Crystal, Space group, Theory, Remark, Result
PbSnO3/KNb0.5Sb0.5O3 on Y0.5Bi0.5ScO3(001), -, an ML model of a dielectric-dependent hybrid + SOC, this method failed a lab check, conduction band offset of KNb₀.₅Sb₀.₅O₃ with respect to PbSnO₃ 0.55 eV
V₂CsAsO₈, "P3̄, #147", "ML-HSE06 with spin-orbit coupling where it matters, over all directions", -, electron effective mass m* 2.9 mₑ
tetragonal BiOBr(001) on cubic Cu(100), -, ML-r2SCAN+rVV10, this method failed a lab check, separation work 0.67 J m-2
yttrium nickel boride (Y₂NiB₃), "Pmmm, #47", ML-r2SCAN meta-GGA, -, formation enthalpy -0.56 eV/atom
GdLaK₂Cs₄F₁₂, "R3̄, #148", ML-r2SCAN meta-GGA, -, formation enthalpy -3.56 eV/atom
cubic CdS(111)A on orthorhombic RbO(011), -, ML-r2SCAN+rVV10, this method failed a lab check, separation work 0.54 J m-2
"a-Al₂O₃ covered by crystalline W₃ZnC₄, with 4.5 interfacial O atoms per nm²", -, ML-r2SCAN meta-GGA, a learned potential made the glass; this method failed a lab check, EWF 4.49 eV
ZnNiTiS(PS4)2, Pnma, ML-r2SCAN+U, -, effective mass of holes 2.26 mₑ
Fe5Si3, Pbam, ML-r2SCAN meta-GGA, -, electron-phonon resistivity at 300 K 98 μΩ-cm
rubidium lithium gallium sulfide (Rb₂Li₃GaS₄), "Ibam, #72", ML-r2SCAN meta-GGA, -, effective mass of holes 1.74 mₑ
In0.75Ga0.25As0.8125Sb0.1875/InAs on In0.375Ga0.625P(001), -, ML-HSE06 + SOC, this method failed a lab check, conduction band offset of InAs with respect to In₀.₇₅Ga₀.₂₅As₀.₈₁₂₅Sb₀.₁₈₇₅ -0.13 eV
AgPdO(PO4), R3, ML-r2SCAN meta-GGA, -, compression modulus 127 GPa